Crystal; Functional; Remark; Result
tantalum magnesium silicon oxynitride glass (Ta₀.₅₁Mg₀.₂₅Si₀.₂₄O₁.₃₁₃N₀.₄₆₁); ML-DFT-r2SCAN; a learned potential made the glass; estimated band gap Eg including band-tail states 2.74 eV
Si₀.₅₄Y₀.₃₇Sc₀.₀₉O₁.₇₇ glass; ML-DFT-HSE06; a learned potential made the glass; estimated band gap Eg including band-tail states 5.76 eV
Si₀.₇₈Sr₀.₁₃Y₀.₀₉Ox glass; ML-DFT-HSE06; a learned potential made the glass; estimated band gap Eg including band-tail states 5.66 eV
silicon titanium strontium oxynitride glass (Si₀.₆Ti₀.₂₁Sr₀.₁₉O₀.₉₂₄N₀.₅₉₁); ML-DFT-r2SCAN; a learned potential made the glass; estimated band gap Eg including band-tail states 2.20 eV
amorphous La50Si43Zn7 oxynitride with 14% N; ML-DFT-r2SCAN; a learned potential made the glass; estimated band gap Eg including band-tail states 3.56 eV
Te₀.₆₈S₀.₁₇Ge₀.₁₁As₀.₀₄ glass; ML-r2SCAN+D3; a learned potential made the glass; estimated electronic gap not counting tail states 1.03 eV
silicon titanium yttrium oxynitride glass (Si₀.₄₃Ti₀.₃Y₀.₂₇O₁.₆₅N₀.₁₄₃); ML-DFT-HSE06; a learned potential made the glass; estimated band gap Eg including band-tail states 3.93 eV
amorphous Ta60Si34Y6 oxide; ML-DFT-HSE06; a learned potential made the glass; estimated band gap Eg including band-tail states 4.89 eV
Si₀.₃₉Y₀.₂₉Sr₀.₂₃Ti₀.₀₉O₁.₆₃ glass; ML-DFT-r2SCAN; a learned potential made the glass; estimated band gap Eg including band-tail states 3.59 eV
amorphous As42Se58; ML-DFT-HSE06; a learned potential made the glass; estimated electronic gap not counting tail states 2.18 eV
O₀.₅₆Sr₀.₂₅Si₀.₁Ge₀.₀₉ glass; ML-DFT-HSE06; a learned potential made the glass; estimated electronic gap not counting tail states 4.67 eV
Sb₀.₄₁Te₀.₃₉Ge₀.₂ glass; ML-r2SCAN+D3; a learned potential made the glass; estimated electronic gap not counting tail states 0.92 eV